Surrogate-model predictions

* BaTe2(101) covered by Y4C5(100): ML-r2SCAN+rVV10 (remark: this method failed a lab check: work of separation) work of interfacial separation 1.61 J m-2
* BaBr2(001) covered by PdCoO2(0001): ML-r2SCAN+rVV10 (remark: this method failed a lab check: work of separation) work of interfacial separation 1.22 J m-2
* SrMoO4(001) covered by Cu3NbSe4(100): ML-r2SCAN+rVV10 work of interfacial separation 0.77 J m-2
* Mg(0001)/Y2Si2O7(110) interface: ML-r2SCAN+rVV10 (remark: this method failed a lab check: a work of adhesion's change between two substrates) work of separation (WoS) 0.82 J m-2
* NaI(100) covered by ZrRu(110): ML-r2SCAN+rVV10 (remark: this method failed a lab check: work of separation) work of interfacial separation 0.76 J m-2
* PdCoO2(0001) covered by SmRh(111): ML-r2SCAN+rVV10 work of interfacial separation 4.62 J m-2
* tetragonal MoO2(101) covered by NiSi(001): ML-r2SCAN+rVV10 work of interfacial separation 2.36 J m-2
* Li(110)/C49-type TiSi2(010) interface: ML-r2SCAN+rVV10 (remark: this method has passed no lab check, and failed one on pairs that react) work of separation (WoS) 1.92 J m-2
* Na2Se(111) covered by CaZn2As2(10-11): ML-r2SCAN+rVV10 work of interfacial separation 0.45 J m-2
* Ca4As2O(001) covered by CaF2(110): ML-r2SCAN+rVV10 work of interfacial separation 0.65 J m-2
* R-3m RbLaS2(0001) on P63mc InN(0001)A: ML-r2SCAN+rVV10 work of interfacial separation 0.28 J m-2
* PtTe2(0001) covered by Ni3Si(110): ML-r2SCAN+rVV10 work of interfacial separation 2.2 J m-2